- As2MgSn (#122): ML-r²SCAN and r²SCAN+rVV10 high-frequency relative permittivity 10
- CrNa3O12V4 (#1): ML-r2SCAN high-frequency relative permittivity 5.2
- O8Si2V3 (#14): ML-HSE06 high-frequency relative permittivity 4.8
- C4H8N2O4 (#160): ML-r2SCAN high-frequency relative permittivity 2.5
- As2Ca4S (#122): ML-HSE06 high-frequency relative permittivity 7.0
- BiLi7Se2 (#12): ML-r2SCAN ε_elec from r2SCAN 5.8
- O8Pt3Ti (#166): ML-r2SCAN ε_elec from r2SCAN 6.9
- Ba3LaO12Ta3 (#160): ML-r2SCAN ε_elec from r2SCAN 4.6
- InO9RuSbV (#1): ML-r2SCAN high-frequency relative permittivity 7.4
- BaGe3La4Te11 (#2): ML-HSE06 high-frequency relative permittivity 9
- GaSe2 (#12): ML-r2SCAN ε_elec from r2SCAN 8.0
- Al3GaCo4Cu8O24 (P-1): ML-HSE06 high-frequency relative permittivity 7.5